Estimates from a network trained on simulations for materials that may not exist.

With ML-r2SCAN, we obtain for As2PSTb4 in #10 a resistivity times mean free path of 27.0 ×10⁻¹⁶ Ω m².

With ML-r2SCAN, we obtain for Nb2O9Sr4 in #5 a hole density of states mass of 10.3 m_e.

Calculations on AsOSb8 in #99 with ML-r2SCAN yield a states at Fermi level of 0.268 per eV per atom.

Calculations on Cu7KO32W8 in #5 with ML-r2SCAN+U yield a magnetisation of 0.036 T.

With ML-r2SCAN, we obtain for BN4Zr4 in #87 an interband ε2 (0.5 eV) of 45.3.

With ML-r2SCAN, we obtain for As3Hf12Sb9Sc4Se4 in #166 a sunlight absorbed by an opaque piece of 51.5 %.

With ML-r2SCAN, we obtain for Ba2CaIn2O6 in #139 a hole mass (in the ab plane) of 0.68 m_e.

With ML-r2SCAN+rVV10 shifted to the HSE06 gap, we obtain for I3In2K in #71 an efficiency of an ideal solar cell 0.5 μm thick by direct absorption of 12.5 %.

Calculations on Bi3La5O12 in #19 with ML-r2SCAN+U yield a universal anisotropy index of 0.221.

With ML-r2SCAN, we obtain for Pd4SbSn in #62 a cohesive energy with spin-orbit coupling of 4.17 eV/atom.

Calculations on IPTi in #59 with ML-r2SCAN+rVV10 yield an elastic constant (C33) of 25 GPa.

With ML-r2SCAN, we obtain for MnRhIrSi in F-43m an interband ε2 (3 eV) of 14.7.

Calculations on O3Rb2Th in #12 with ML-r2SCAN shifted to the HSE06 gap yield an estimated onset above band gap of 0.357 eV.

With ML-r2SCAN with HSE06's shift, we obtain for Al0.69Hf0.15Y0.08Si0.08O1.24N0.25 glass (remark: a learned potential made the glass; this method failed a lab check) a refractive index at 633 nm of 1.848.

Calculations on BaIn4Pt2Rh in #166 with ML-r2SCAN yield a transverse sound speed of 1.76 km/s.

Calculations on Ag3F7Rh in #1 with ML-r2SCAN+rVV10 yield a cohesive energy of 3.41 eV/atom.